Compound  Space group  Case  Method  Remark  Result
MgCdSn2Sb4  I-4  Y on Mg's site, in the growth that favours it most  ML-r2SCAN with HSE06 band edges  further charges may be stable  defect formation energy E^f for a mid-gap Fermi level 1.54 eV
amorphous Ta56Mg30Al14 oxide  -  -  ML-r2SCAN with HSE06's shift  a learned potential made the glass; this method failed a lab check  predicted Tauc band gap 4.91 eV